These calculated values have been blurred a little, so none is exact

Within approximate HSE06, a N–Al defect pair (N_O–Al_Y) in cubic yttria is found to have a pairing energy for neutral pair from neutral constituents (positive means attraction) of 0.23 eV. N on S's site next to Se on S's site in 2H-MoS2 [P63/mmc] was studied in approximate HSE06 (remark: N_S–Se_S(-1) has its parts in two layers), where its (0/-) level relative to the valence band maximum equals 0.68 eV. Within approximate HSE06, a Hf–Ga defect pair (Hf_Zr–Ga_Zr) in m-zirconium dioxide is found to have a pairing energy for (Ga_Zr-Hf_Zr) (q = 0) from Ga_Zr (q = 0) + Hf_Zr (q = 0) (positive means attraction) of -0.09 eV. A vacancy–Ge defect pair (Vac_O–Ge_La) in A-type lanthana was studied in approximate HSE06, where its (+/-) level relative to the valence band maximum equals 4.34 eV. Within approximate r²SCAN, H diffusing interstitially in bixbyite scandia [Ia-3, #206] (q=+1) is found to have a migration energy (E_m) for three-dimensional transport of 1.03 eV. K diffusing interstitially in zinc-blende boron arsenide [F-43m, #216] (q=+1) was studied in approximate HSE06, where its migration energy (E_m) for three-dimensional transport equals 1.1 eV. Cr diffusing interstitially in ordered crystalline IGZO [P2/m, #10] (q=+3, unpaired electrons: 3) was studied in approximate HSE06 (remark: r2SCAN's barrier changed by +0.41 eV from the smaller supercell to the larger, so it may not be converged in the cell's size), where its barrier to migration in the [0 1 0] direction equals 0.64 eV. Within approximate HSE06, a Si vacancy defect (Vac_Si) in 3C-silicon carbide (remark: v_Si(+1) can rearrange into a lower defect; v_Si can rearrange into a lower defect) is found to have a (+/0) level relative to the valence band maximum of -0.2 eV. A Cu–N defect pair (Cu_i–N_O) in alpha-aluminum oxide [R-3c, #167] was studied in approximate HSE06, where its (+/0) level relative to the valence band maximum equals 3.78 eV. Within approximate HSE06, a Ga–F defect pair (Ga_Mg–F_O) in B1 magnesium oxide is found to have a (2+/0) level relative to the valence band maximum of 5.15 eV. A Li–C defect pair (Li_i–C_O) in monoclinic hafnia [P2_1/c, #14] was studied in approximate HSE06, where its pairing energy for (C_O-Li_i) (q = +1) from C_O (q = 0) + Li_i (q = +1) (positive means attraction) equals 0.53 eV. A vacancy–Nb defect pair (Vac_Ti–Nb_Ti) in rutile titanium dioxide was studied in approximate HSE06 (remark: sensitive to the host's soft mode; the host may rearrange around Nb_Ti–v_Ti(+1)), where its (+/3-) level relative to the valence band maximum equals 1.51 eV. A vacancy–B defect pair (Vac_N–B_Si) in β-silicon nitride was studied in approximate HSE06 (remark: B_Si–v_N(-2) has rearranged away from the named sites; B_Si–v_N(-4) can rearrange into a lower defect; the host may rearrange around B_Si–v_N(-4); B_Si–v_N(-4) may not be converged), where its (2-/4-) level relative to the valence band maximum equals 5.52 eV. A H–Si defect pair (H_i–Si_Al) in rhombohedral LAO was studied in approximate HSE06, where its pairing energy for neutral pair from neutral constituents (positive means attraction) equals 2.67 eV. Within approximate HSE06, a vacancy–Ga defect pair (Vac_Sb–Ga_Sb) in gallium antimonide-I (remark: Ga_Sb–v_Sb(0) may not be converged; Ga_Sb–v_Sb can rearrange into a lower defect) is found to have a (0/-) level relative to the valence band maximum of 0.34 eV. Si on B's site next to a vacancy of N in h-BN [P63/mmc] was studied in approximate HSE06 (remark: Si_B–v_N(0) has rearranged away from the named sites), where its pairing energy for neutral pair from neutral constituents (positive means attraction) equals 4.19 eV.